Compound & Space group & System & Theory & Result \\
\hline
Hf3Bi2S & Cmcm & (010) surface & ML-r²SCAN & NH3 adsorption energy (r2SCAN) -1.2 eV \\
(102)-oriented NaAlSiSe4 surface & I-4 & - & an ML model of the study of adsorption in HSE06 (starting from r2SCAN's structures) & E_ads of CO (HSE06) -0.4 eV \\
(210)-oriented Ca3IrZn2 surface & Pnma & - & ML-RPBE & C adsorption energy (RPBE) 2.6 eV \\
(100)-oriented CoIrGe2 surface & C2/m & - & ML-RPBE & S adsorption energy (RPBE) -0.9 eV \\
(112)-oriented Hf2Ni3Rh3 surface & Pmmm & - & an ML model of the study of adsorption in HSE06+D4 (starting from r2SCAN+rVV10's structures) & ΔE_ads(HCOO) at the HSE06-D4 level -2.9 eV \\
(010)-oriented PdV2O6 surface & P-1 & - & an ML model of the study of adsorption in HSE06+D4 (starting from r2SCAN's structures) & ΔE_ads(OH) at the HSE06-D4 level 1.5 eV \\
(201)-oriented Pb2Pd2Au surface & P4/mbm & - & an ML model of the study of adsorption in HSE06+D4 (starting from r2SCAN's structures) & ΔE_ads(H2O) at the HSE06-D4 level -0.4 eV \\
(100)-oriented LiSb3 surface & Im-3 & - & an ML model of the study of adsorption in HSE06 (starting from r2SCAN's structures) & Ead of Cl using HSE06 -0.8 eV \\
(010)-oriented TiGeAg surface & Cmcm & - & ML-r²SCAN & r²SCAN ΔE_ads(O) 0.7 eV \\
(010)-oriented MgGe2O5 surface & Cmce & - & ML-r²SCAN & r²SCAN ΔE_ads(H) 0.8 eV \\
(103)-oriented NInAl2 surface & I4/mmm & - & an ML model of the study of adsorption in HSE06 (starting from r2SCAN+rVV10's structures) & Ead of H using HSE06 -0.4 eV \\
(210)-oriented Au7Ga surface & Fm-3m & - & ML-r²SCAN & r²SCAN ΔE_ads(H) 0.1 eV \\
(001)-oriented La2Ni5Pd17Ru10Au3 surface & P4/mmm & - & ML-RPBE & ΔE_CO* (RPBE) -0.8 eV \\
(100)-oriented Cr2GeO5 surface & C2/c & - & ML-r²SCAN & NH3 adsorption energy (r2SCAN) -1.5 eV \\
Lu2Cu2V & P4/mbm & (201) surface & ML-RPBE & ΔE_CO* (RPBE) -1.8 eV \\
Nb3Al2C & P4132 & (110) surface & ML-r²SCAN & r²SCAN ΔE_ads(O) -2.2 eV \\
Ba2MnSb3 & R-3m & (0001) surface & ML-r²SCAN & CO adsorption energy (r2SCAN) -0.6 eV \\
Hf3InN & Pm-3m & (211) surface & ML-RPBE & H adsorption energy (RPBE) -0.8 eV \\
(321)-oriented Be10Co12Ni5 surface & I4/m & - & ML-RPBE & S adsorption energy (RPBE) -2.2 eV \\
(0001)-oriented H2Ag12Al5 surface & R-3m & - & an ML model of the study of adsorption in HSE06 (starting from r2SCAN's structures) & Ead of S using HSE06 -0.7 eV \\
(001)-oriented Ti2VGa3 surface & P4/mmm & - & an ML model of the study of adsorption in HSE06 (starting from r2SCAN's structures) & Ead of H using HSE06 -0.8 eV \\
(0001)-oriented strontium disilicide surface & P-3m1 & - & ML-RPBE & O adsorption energy (RPBE) -1.6 eV \\
(11-20)-oriented HfScTaNbN4 surface & P6/mmm & - & ML-RPBE & O adsorption energy (RPBE) -2.1 eV \\
(310)-oriented TiRh4Zn3 surface & Im-3m & - & ML-r²SCAN & r²SCAN ΔE_ads(H) -0.8 eV \\